Estimates, from a fitted model

# ML-estimated band-gap energy [eV]; ML-estimated average atomic volume [Å³ per atom]; ML-estimated Debye temperature θ_D [K]
As$_2$O$_{0.75}$Te$_{2.25}$: 0.98 25.7 180
TbYbMoO$_5$: 1.63 12.81 423
Cs2K2Dy2Zn2Se7: 2.55 30.9 176
Ta$_2$Gd$_2$O$_5$: 1.12 13.09 368
BaZr$_{0.9}$Hf$_{0.1}$Si$_3$O$_9$: 6.49 14.20 510
Ge0.08Sn0.92S: 1.16 24.4 223
Al$_7$Sb$_3$P$_4$: 1.79 23.8 382
Ag$_6$PSe$_5$Cl: 1.59 22.9 147
Rb$_2$LiLaCl$_6$ (Fm$\bar{3}$m, #225): 7.10 29.3 197
Te$_8$S$_3$ (C2/m, #12): 0.86 30.2 158
RbScSe$_3$O$_8$: 4.83 16.45 263
Cd$_{0.12}$Hg$_{0.88}$Te: 0.14 33.6 138
Bi$_2$Te$_{0.96}$Se$_{2.04}$: 0.24 30.0 175
Er$_3$Ga$_9$SnS$_{18}$Se: 2.50 22.2 271
NaZn0.25Mg0.75As: 1.35 22.8 314
Cd$_{0.99}$Bi$_{0.01}$O: 2.47 13.03 339
Y0.1Al0.9N: 5.06 11.05 795
K$_2$MnGeSe$_4$: 2.09 28.7 182
Sc2Ag2Te3Se: 0.78 25.5 197
DyCuTeO (P4/nmm, #129): 2.12 18.50 236
Ba0.04Mg0.96Se: 4.26 22.1 332
Cd$_2$SiS$_4$: 3.09 22.5 248
Cu8GeTe6 (Pmn21): 0.63 21.9 215
Rb$_2$SBr$_6$: 2.06 31.7 140